Estimates from a network trained on simulations (not calculations):

Formula	Space group	Case	Theory	Surface energy [J m⁻²]
NiHf2O6	P212121	(001) surface	ML-r2SCAN+U	1.5
monoclinic C14H12N2O2	Pc	(10-1) surface	ML-DFT (r2SCAN)	0.1
cubic intermetallic Zr2TcNi	Fm-3m	(211) surface	ML-DFT (r2SCAN)	2.1
CaAgP	Pnma	(001) surface	ML-DFT (r2SCAN)	1.0